# Surrogate-model predictions for materials that may not exist (not calculations)

We ran an ML model of the study of adsorption in HSE06+D4 (starting from r2SCAN's structures) on the (0 0 1) face of Ti-Co-Ga compound TiCo$_{5}$Ga$_{4}$ in No. 123 and found that its E$_{ads}$(S) from HSE06+D4 is -2.47 eV.

We ran ML-r2SCAN+rVV10 with HSE06 band edges on the C49 ZrSi$_{2}$(010)/YIn$_{3}$N$_{4}$(010) (Cm) [wurtzite (11-20)] contact (remark: this method failed a lab check) and found that its n-type barrier height is -0.46 eV.

We ran ML-hybrid DFT (HSE06) on sodium chromium chloride (Na$_{3}$CrCl$_{6}$) in No. 4 and found that its estimated band gap is 3.99 eV.

We ran ML-r2SCAN+rVV10 on Ag$_{2}$Mn$_{6}$O$_{4}$Br$_{2}$·2H$_{2}$O in No. 14 (remark: without LO-TO splitting) and found that its maximum zone-center phonon frequency (no LO-TO splitting) is 2827 cm⁻¹.

When Au(111) in contact with NaF(001) (rock salt structure) is calculated with ML-r2SCAN+rVV10 with HSE06 band edges, the n-type barrier height is 5.02 eV.

When amorphous Se-Ge-Sb (25 at.% Ge and 6 at.% Sb, balance Se) is calculated with ML-r2SCAN+rVV10 (remark: a learned potential made the glass), the energy of formation ΔE$_{f}$ is -0.17 eV per atom.

When the Mg$_\text{Sc}$ defect in C$_{3}$N$_{6}$Sc$_{2}$ in No. 167 is calculated with ML-r2SCAN with HSE06 band edges (remark: further charges may be stable), the transition level ε(0/-) measured from the VBM is 1.02 eV.

When La3Hf4Zr24Fe2Ni18 in P2/m is calculated with ML-DFT (r2SCAN), the modulus of rigidity (G) is 40.4 GPa.